Surrogate-model predictions

Within ML-estimated DFT (r2SCAN), vacancy-assisted diffusion of substitutional Ni on Ga sites in gallium oxide Ga2O3 (No. 12) (β-phase, q = -2) is found to have a migration barrier of 2.28 eV.
Within estimated hybrid DFT (HSE06), Pd migration by the interstitial mechanism in Y3Al5O12 (Ia-3d) (garnet, charge 0) is found to have a migration barrier of 0.55 eV.
Within ML-predicted hybrid DFT (HSE06), the (Si_{O} + Na_{i}) complex in alpha-quartz GeO2 (No. 152) (remark: shallow levels aren't counted) is found to have a (3+/+) CTL below the CBM of 3.45 eV.
Within estimated hybrid DFT (HSE06), the (C_{O} + In_{Zr}) complex in monoclinic ZrO2 is found to have a pairing energy (positive = bound) for neutral pair from neutral constituents of 3.12 eV.
Vanadium diffusing interstitially in aluminum arsenide AlAs (q = +2) was studied in ML-estimated hybrid DFT (HSE06), where its migration barrier equals 1.69 eV.
Within ML-hybrid DFT (HSE06), the (W_{In} + V_{In}) complex in CuAu-I ordered In0.5Ga0.5As (ordered alloy) is found to have a pairing energy (positive = bound) for neutral pair from neutral constituents of 1.74 eV.
Interstitial Cu next to interstitial F in monoclinic HfO2 (P21/c) was studied in estimated hybrid DFT (HSE06) (remark: shallow levels aren't counted), where its (2+/+) CTL above the VBM equals 0.99 eV.
Within surrogate hybrid DFT (HSE06), interstitial Cl next to interstitial vanadium (V, which isn't a vacancy) in Cu2O (Pn-3m) is found to have a pairing energy (positive = bound) for Cl_{i}× + vanadium_{i}•• ⇌ (Cl_{i}–vanadium_{i})•• of 0.73 eV.
Within ML-predicted hybrid DFT (HSE06), the (K_{Si} + H_{i}) complex in Si2N2O (No. 36) is found to have a pairing energy (positive = bound) for K_{Si}• + H_{i}• ⇌ (K_{Si}–H_{i})•• of 0.74 eV.
Within ML-hybrid DFT (HSE06), the (C_{O} + K_{Si}) complex in alpha-quartz SiO2 is found to have a pairing energy (positive = bound) for Fermi energy at the conduction band edge of -2.69 eV.
Within estimated hybrid DFT (HSE06), Br diffusing interstitially in yttrium fluoride YF3 (No. 62) (orthorhombic, q = -1) is found to have a migration barrier of 0.73 eV.
Within surrogate hybrid DFT (HSE06), the (As_{O} + Si_{Al}) complex in sapphire (Al2O3) is found to have a pairing energy (positive = bound) for As_{O}••••• + Si_{Al}• ⇌ (As_{O}–Si_{Al})•••••• of -1.25 eV.
Ga on Si's site next to interstitial Fe in 4H-SiC (P63mc) was studied in surrogate hybrid DFT (HSE06), where its pairing energy (positive = bound) for neutral pair from neutral constituents equals 2.63 eV.
The (Cu_{In} + Sc_{In}) complex in bixbyite In2O3 was studied in ML-predicted hybrid DFT (HSE06), where its pairing energy (positive = bound) for neutral pair from neutral constituents equals 0.17 eV.
Within surrogate DFT (r2SCAN), Cr diffusing interstitially in zinc oxide ZnO (q = +2) is found to have a migration barrier of 0.96 eV.
Hf on In's site next to Y on In's site in zinc-blende InP (F-43m) was studied in estimated hybrid DFT (HSE06), where its pairing energy (positive = bound) for Fermi energy at the conduction band edge equals 0.02 eV.
Within surrogate hybrid DFT (HSE06), the (Cr_{i} + Mn_{i}) complex in romarchite (SnO) is found to have a pairing energy (positive = bound) for Fermi energy at the valence band edge of -0.51 eV.
Within estimated hybrid DFT (HSE06), the (F_{O} + Sr_{Mg}) complex in magnesium oxide MgO (remark: shallow levels aren't counted) is found to have a (+/0) CTL above the VBM of 6.28 eV.
Within surrogate DFT (r2SCAN), vacancy-assisted diffusion of substitutional Pd on Si sites in nickel silicide NiSi (No. 62) (orthorhombic) is found to have a migration barrier of 1.7 eV.
Pd on Si's site next to Pd on Si's site in diamond cubic Si (Fd-3m) was studied in ML-predicted hybrid DFT (HSE06) (remark: shallow levels aren't counted), where its (2+/+) CTL below the CBM equals 1.09 eV.
The (O_{Se} + O_{Se}) complex in 2H-WSe2 was studied in ML-predicted hybrid DFT (HSE06), where its pairing energy (positive = bound) for Fermi energy at mid-gap equals 0.16 eV.
Vacancy-assisted diffusion of substitutional Ta on Ti sites in titanium oxide TiO2 (No. 141) (anatase, q = -3) was studied in ML-estimated hybrid DFT (HSE06), where its migration barrier equals 2.81 eV.
As migration by the vacancy mechanism in ZnSe (F-43m) (zinc-blende, on Zn's site, paired with a vacancy of Zn, charge +1) was studied in ML-estimated hybrid DFT (HSE06), where its migration barrier equals 2.1 eV.
Within ML-hybrid DFT (HSE06), the (Hf_{Zn} + Mg_{Zn}) complex in cubic ZnS (remark: shallow levels aren't counted) is found to have a (+/0) CTL below the CBM of 0.79 eV.